Estimates, from a fitted model

Columns: ML-estimated bandgap [eV]; ML-estimated atomic volume [Å^3]; ML-estimated elastic modulus [GPa]
BiI0.71Br0.29 (C2/m), 0.15, 37.4, 20.1
Al2Hg6GeSe11, 1.29, 26.0, 44.5
KSi2N3, 5.27, 11.67, 271
Al0.8Ce0.2Pd3S4, 0.84, 17.66, 86
YTaS4, 1.60, 22.0, 66
Sr1.3792Ba0.3448H2.447Cl, 3.53, 18.22, 61
Li1.7266Na0.0534Se (#225), 3.64, 18.48, 57
Ge2BiS2I3, 1.54, 31.7, 26.2
CrLiGeSe2S2, 1.31, 20.8, 57
In2Se1.89Te1.11, 1.55, 33.0, 28.6
Cs2Se (#225), 3.14, 45.5, 14.5
In2ZnSiP4 (#121), 2.08, 22.0, 109
Co3PdO8B2, 1.71, 9.45, 178
RbTlTe2O8, 2.43, 15.54, 72
Ca0.05Bi1.95Se3, 0.41, 28.3, 48.6
MgYb2Te4 (#227), 1.50, 33.5, 41.9
Hg3Sn0.3Bi2.7Se8, 0.98, 27.5, 41.7
Zn0.06Mg0.94Ga2Se4 (#166), 2.18, 24.2, 48.1
AgErTeSe (#14), 1.39, 26.4, 60
Cu3NbS3.5Se0.5, 2.46, 20.4, 65
Ga0.8Hg0.1Sb0.9Te0.2, 0.62, 29.3, 69
Rb2SiAs2, 1.57, 32.0, 23.9
TaIr0.97Rh0.03Ge, 1.64, 17.46, 224
EuMn0.7Ti0.3O3, 1.52, 11.96, 179